Surrogate-model predictions (not simulated directly):

According to ML-r2SCAN+rVV10, cadmium bromide [R3̄m, rhombohedral] (temperature: 300) has a κL (avg., isotopically pure, 300 K, r2SCAN-BTE) of 1.83 W m⁻¹ K⁻¹.
At the ML-r2SCAN+rVV10 level, the (101̄) surface of Sn₂BNSe₂ [P2₁, monoclinic] shows an ionization energy of 4.89 eV.